Neural-network predictions for known or invented materials (not first-principles results):

Within ML-r²SCAN+rVV10 with HSE06 band edges, Fd-3m LaRu2(110) on R-3m RbDyO2(10-14) (remark: this method failed a lab check; 4f levels left out) is found to have an electron barrier of 1.23 eV.

The (10-1) surface of dashkovaite (magnesium formate dihydrate) (from the bulk band edges) was studied in ML-HSE06, where its ionization potential equals 8.04 eV.

Within ML-r²SCAN+rVV10, the (110) surface of Li3VTe4 in Pmn21 is found to have a surface energy of 0.27 J/m².

Within ML-r²SCAN+rVV10 with HSE06 band edges, B substituting for N in PNF2 in Cmc21 (remark: further charges may be stable) is found to have a transition level above valence band (+1/0) of 1.69 eV.

RbNaMo2O4 in P63/mmc was studied in ML-r²SCAN+U, where its bulk modulus equals 111 GPa.

ZnGa2SiAs4 in Pmn21 was studied in ML-HSE06, where its formation energy equals -0.36 eV per atom.

HoMnC2 in Amm2 was studied in ML-r2SCAN, where its plasma frequency equals 2.65 eV.

Im-3m Na(110) on P21/m ZrTe3(10-1), fit 4 was studied in ML-r²SCAN+rVV10 (remark: this method failed a lab check), where its work of separation equals 1.08 J/m².

the Ba3SiO5(110) (I4/mcm)/BaTiO3(100) (P4mm) interface was studied in ML-r²SCAN+rVV10 (remark: this method failed a lab check), where its work of separation equals 2.31 J/m².

Within ML-r2SCAN, P2O5 in P21/m is found to have an electronic permittivity by r2SCAN of 2.60.

amorphous As14Si18Te68 was studied in an ML model of a learned potential, where its density equals 4.84 g/cm³.

an amorphous SiO2/HfO2 stack with an oxide layer whose cations are 50% molybdenum and 50% zirconium was studied in ML-r2SCAN (remark: a learned potential made the glass; this method failed a lab check; the HfO2 is largely crystalline), where its threshold shift equals -0.177 V.